Rough figures, taken from calculations and perturbed at random

Compound; Symmetry; System; Method; Remark; Result
4H-SiC; P63mc; C_Si-Mg_Si complex; approximate HSE06; -; fixed-charge binding energy (q = -1) 1 eV
Si; Fd-3m; C migration by the vacancy mechanism, diamond-cubic, on Si's site, paired with a vacancy of Si, charge -1, unpaired electrons: 1; approximate r2SCAN; -; migration energy (in all three dimensions) 2.86 eV
zinc-blende CdTe; -; Ag_Cd-V_Cd pair; approximate HSE06; Ag_Cd–v_Cd can rearrange into a lower defect; binding energy of the pair in charge state -2 0.38 eV
α-quartz SiO2; -; Ge_i with charge +2; approximate r2SCAN; -; diffusion barrier (along [0 0 1]) 0.2 eV